Approximate values from a learned model for known or invented materials (not simulated directly):

At the ML-r²SCAN level, the (001) surface of PtP2O7 (P21/c) (from the bulk band edges) shows a valence band maximum below the vacuum level of 8.2 eV.
At the ML-r²SCAN level, Al2Ge5O13(1 0 -1) surface (P-1, triclinic) (from the bulk band edges) shows a valence band maximum below the vacuum level of 8.1 eV.